Estimates, from a fitted model

Columns: ML-estimated highest phonon frequency ω_max [cm⁻¹]; ML-estimated Young's modulus [GPa]; ML-estimated enthalpy of formation [eV per atom]; ML-estimated rigidity modulus [gigapascals]; ML-estimated thermal expansion coefficient [10⁻⁶ K⁻¹]
GaAs0.88P0.12 = 344 114 -0.43 47.4 6.3
gadolinium diboride = 640 288 -0.66 127 7.9
cesium tetrabromopalladate(II) = 240 13.1 -1.4 5.1 41
TaNaGe₃S₉ = 482 35.0 -0.69 13.7 12
WNb₂O₆ = 782 227 -2.6 87 6.0
AuCO = 1768 41.6 -0.18 16.3 19
MnLi₂KC₆N₆ = 2139 27.5 -0.20 11.1 19
Rh₃Mo₂Zr₂ = 271 155 -0.49 55 8
CaIr0.51Pt0.49O3 = 677 172 -1.9 64 10
C₂IrGd₂ = 770 141 -0.58 56 9
Fe₂TlF₇ = 614 64 -2.4 25.3 15
NbLaCa₂Se₆ (P2₁/c) = 272 69 -1.7 27.2 15
Zr₃Se₂N₈ = 1182 127 -0.8 49.6 7.9
VAg₃Se₄ = 342 24.1 -0.34 9.2 14
MgGeP2 = 404 87 -0.41 32.9 4.3
S₂N = 1081 15.8 0.40 6.3 31
GaSb₀.₉₈Bi₀.₀₂ = 226 79 -0.21 33.0 6.4
Sr3NiP2WO12 = 1154 115 -2.8 45.1 11
Sr₀.₃Eu₀.₇Mn₂P₂ (I4/mmm) = 336 101 -0.9 41.3 16
NaN = 1283 50.1 -0.09 19.9 34
MnTe₂Cl (P2₁/c) = 229 32.9 -0.61 13.2 19
AlNaSi₂ = 489 59 -0.10 23.6 18
Mg₂CsAs₃O₁₀ = 1008 95 -2.0 37.1 10
NiGe₆ = 262 118 -0.07 44.6 14
Pd₂ErGe₂ = 268 103 -0.8 37.0 14
Hf0.6Zr0.4B2 = 815 536 -1.1 245 5.8
Sn₀.₅₅Zr₀.₄₅SiO₄ = 1033 219 -2.9 83 2.1
Sr₂Ta₀.₉Nb₀.₁N₃ = 889 106 -1.3 42.0 11
MnV2Fe2Mo2Se15 = 355 45.2 -0.55 17.7 14
FeLu₃La₉As₂Se₂₂ = 241 71 -1.8 27.5 13
VRbOF₄ = 1039 26.2 -2.9 10.4 29
CuIr₀.₃Pt₀.₇O₃ = 684 134 -0.73 50 6.4